A fitted model's guesses for known or invented materials.

CdAl(11-26) (R-3m, #166) / ML-r2SCAN / work function 4.01 eV
rhombohedral Bi(01-12) contact to hexagonal BeO(0001)A / ML-r2SCAN+rVV10 with HSE06 band edges (remark: this method failed a lab check) / electron barrier 5.15 eV
MnSi39C40 (Cm, #8) / ML-HSE06 / energy of formation -0.19 eV/atom
orthorhombic LiC(112)/cubic Si(100) junction, fit 4 / ML-r2SCAN+rVV10 with HSE06 band edges / valence offset (film less substrate) -3.24 eV
C8H18ClRbN2O4 (Fdd2, #43) / ML-r2SCAN+rVV10 / mean electron mass 4.2 m_e
NiTeO4(0 1 0) (P21/c, #14), from the bulk band edges / ML-HSE06 / ionization energy 8.97 eV
amorphous B-Ta-Ti-O (cation ratio B:Ta:Ti = 70:17:13) / ML-r2SCAN+rVV10 (remark: a learned potential made the glass) / Young's modulus 50.4 GPa
HfWTe (P4/nmm) / ML-r2SCAN / bulk modulus 55 GPa
R-3m Bi2Te3(0001) on Fd-3m Si(110) / ML-r2SCAN+rVV10 (remark: this method failed a lab check) / work of separation 0.81 J/m²
LaBiO3(0001) (R-3, #148) / ML-r2SCAN / surface energy 0.24 J/m2
amorphous As30Ge28Ga7S35 / ML-r2SCAN+D3 (remark: a learned potential made the glass) / formation energy -0.14 eV/atom
SrAgSb (Pnma, #62), substitutional vanadium on the antimony site / ML-HSE06 (remark: further charges may be stable) / transition level above valence band (0/-1) 0.12 eV
tetragonal CuAl2(101) contact to zircon-type HfSiO4(110) / ML-r2SCAN+rVV10 with HSE06 band edges (remark: this method failed a lab check) / electron barrier 1.93 eV
BiN3O9 (P21/c, #14) / ML-HSE06 / electronic permittivity 2.89
V5Cr2Si2Mo7Rh2(2 2 1) (Cmmm, #65) / ML-r2SCAN / surface energy 2.84 J/m2
Sr3MoPd3(01-12) (R-3, #148) / ML-r2SCAN / surface energy 0.68 J/m2